These calculated values have been blurred a little, so none is exact

crystal & case & method & remark & result \\
\hline
wurtzite AlN & complex of Zr at a site normally held by Al and the V_Al defect at nearest-neighbour separation & approximate HSE06 & - & thermodynamic 0/-1 level above the valence band 2.6 eV \\
monoclinic HfO2 & C substituting for O paired with a S atom occupying an O site & approximate HSE06 & C_O–S_O(+4) may not be converged; a level of C_O–S_O may be missing & binding energy of the pair in charge state +4 1.28 eV \\
Hf0.5Zr0.5O2 in hafnia's polar orthorhombic form, with Hf and Zr in alternate (001) planes & complex of a W atom occupying a Hf site and an extra, interstitial H atom & approximate HSE06 & - & position of the +1/0 level above the VBM 3.99 eV \\
4H-SiC & Ga_Si-H_i pair & approximate HSE06 & - & energy of the 0/-2 transition above the valence band top 2.91 eV \\